## trigonal Ni2Hg3Ge3Pd2 (P-3m1)
ML-r2SCAN meta-GGA results
bulk modulus: 89 GPa

## triclinic Po4MoW3O16 (P-1)
ML-r²SCAN+U results
bulk modulus: 80 GPa